Machine-learning estimates, not calculations

| crystal | space group | system | functional | remark | (0/2-) CTL above the VBM [eV] |
|---|---|---|---|---|---|
| α-quartz SiO2 | P3221, no. 154 | interstitial K adjacent to As substituting for Si | ML-hybrid DFT (HSE06) | shallow levels aren't counted | 7.1 |
| polar orthorhombic HfO2 | Pca21, no. 29 | native O interstitial adjacent to Se substituting for O | ML-predicted hybrid DFT (HSE06) | shallow levels aren't counted | 2.73 |